Properties predicted by machine learning for known or invented materials (not calculations)

When the barium platinum hydride BaPtH3 [C2/c] is calculated with ML-r²SCAN+rVV10, the me* is 0.6 mₑ. We ran ML-DFT (r2SCAN) on a V_Ge× center in niobium beryllium germanide Nb4Be2Ge5 [Ibam] (Ge-rich) and found that its defect formation energy is 1.5 eV. When a (01-15)-oriented surface of zirconium scandium nitride ZrSc3N4 [R-3m] is calculated with ML-DFT (r2SCAN), the workfunction is 2.6 eV. When intermetallic Ir5In7 [I4mm] is calculated with ML-PBEsol+SOC, the ρ(300 K) is 54 micro-ohm cm. We ran ML-r²SCAN+D3 on amorphous As34Sb18Se48 (remark: a learned potential made the glass) and found that its predicted band gap excluding tail states is 1.5 eV. When amorphous Si84Al10La6 oxide is calculated with ML-DFT (r2SCAN) (remark: a learned potential made the glass), the dielectric constant κ (static) is 5.0. When a (010)-oriented surface of lithium tellurate [Pnma] (from the bulk band edges) is calculated with ML-hybrid DFT (HSE06), the valence band maximum below the vacuum level is 8.6 eV. When amorphous Te21Sb13Si56Se10 is calculated with ML-r²SCAN+rVV10 (remark: a learned potential made the glass), the E is 45 GPa.